Approximate values: calculated results with some random noise added.

For Ge$_\text{Al}$-Ge$_\text{Al}$ in α-Al$_{2}$O$_{3}$, the binding energy (positive if they attract) (Ge_Al(-1) + Ge_Al(-1) → Ge_Al–Ge_Al(-2)) expected from approximate DFT (r2SCAN) is -0.11 eV.
With the approximate DFT (r2SCAN) functional, the binding energy (positive if they attract) (Mg_Ga(-1) + v_O(0) → Mg_Ga–v_O(-1)) for Mg on Ga's site next to a vacancy of O in β-Ga2O3 (C2/m) works out to 0.39 eV.
Within approximate PBE0, the binding energy (positive if they attract) (Hf_Al(0) + N_O(-1) → Hf_Al–N_O(-1)) for Hf$_\text{Al}$-N$_\text{O}$ in theta-Al$_{2}$O$_{3}$ (C2/m) comes to 0.4 eV.
The short answer is that the approximate hybrid DFT (HSE06) binding energy (positive if they attract) (Fermi level at mid-gap) for Y$_\text{Sn}$-Y$_\text{Sn}$ in α-SnO is 0.41 eV.
The entry for Ta on Zr's site next to interstitial O in monoclinic ZrO2 (P21/c) records the approximate PBE0 binding energy (positive if they attract) (Ta_Zr(+1) + O_i(+1) → Ta_Zr–O_i(+2)) as about -0.16 eV.
Here the binding energy (positive if they attract) (Se_Si(0) + Sn_Si(0) → Se_Si–Sn_Si(0)) for Se$_\text{Si}$-Sn$_\text{Si}$ in Si is given by approximate hybrid DFT (HSE06) as 0.2 eV.
System: C$_\text{N}$-Cd$_\text{Ga}$ in GaN (remark: C_N–Cd_Ga(+4) may not be converged; the host may rearrange around C_N(+3)); functional: approximate hybrid DFT (HSE06); binding energy (positive if they attract) (Fermi level at the valence band's top): 4.46 eV.
Using approximate hybrid DFT (HSE06), we find that the binding energy (positive if they attract) (Al_Zn(+1) + Sn_In(+1) → Al_Zn–Sn_In(+2)) for Al$_\text{Zn}$-Sn$_\text{In}$ in monoclinic InGaZnO$_{4}$ (P2/m, an ordered alloy) is about -0.15 eV.
The binding energy (positive if they attract) (Be_B(-1) + C_B(+1) → Be_B–C_B(0)) that approximate hybrid DFT (HSE06) assigns to Be on B's site next to C on B's site in BN (F-43m) is about 0.59 eV.
Using approximate PBE0, we find that the binding energy (positive if they attract) (Ta_Hf(+1) + v_Zr(-2) → Ta_Hf–v_Zr(-1)) for Ta$_\text{Hf}$-V$_\text{Zr}$ in monoclinic ordered Hf$_{0.5}$Zr$_{0.5}$O$_{2}$ (Pc, an ordered alloy) (remark: Ta_Hf–v_Zr can rearrange into a lower defect; v_Zr can rearrange into a lower defect) is about 0.8 eV.
What does approximate hybrid DFT (HSE06) give for the binding energy (positive if they attract) (Fermi level at the conduction band's bottom) of Mg$_\text{Zn}$-N$_\text{O}$ in monoclinic InGaZnO$_{4}$ (P2/m, an ordered alloy)? about 0.27 eV.
Approximate DFT (r2SCAN) puts the binding energy (positive if they attract) (v_Ge(0) + O_i(0) → v_Ge–O_i(0)) for V$_\text{Ge}$-O$_\text{i}$ in Ge at about 1.13 eV.
Estimated binding energy (positive if they attract) (La_Ca(0) + F_i(-1) → La_Ca–F_i(-1)) for La on Ca's site next to interstitial F in CaF2 (Fm-3m) (remark: the host may rearrange around La_Ca–F_i(-1)) (approximate PBE0): about 0.5 eV.
Going by approximate hybrid DFT (HSE06), the binding energy (positive if they attract) (S_O(+4) + N_i(+2) → S_O–N_i(+6)) for S on O's site next to interstitial N in monoclinic HfO2 (P21/c) (remark: S_O–N_i(+6) may not be converged; S_O–N_i can rearrange into a lower defect; N_i can rearrange into a lower defect; a level of S_O–N_i may be missing) should be about -0.83 eV.
According to approximate DFT (r2SCAN), the binding energy (positive if they attract) (Al_Si(-1) + Te_Si(+1) → Al_Si–Te_Si(0)) for Al$_\text{Si}$-Te$_\text{Si}$ in Si equals about 1.2 eV.
In this work, the binding energy (positive if they attract) (Si_Zr(-2) + Ti_Zr(-1) → Si_Zr–Ti_Zr(-3)) for Si on Zr's site next to Ti on Zr's site in monoclinic ZrO2 (P21/c) (remark: some electrons of Si_Zr–Ti_Zr(-3) may be the host's own; some electrons of Si_Zr(-2) may be the host's own) at the approximate hybrid DFT (HSE06) level is about 0.2 eV.
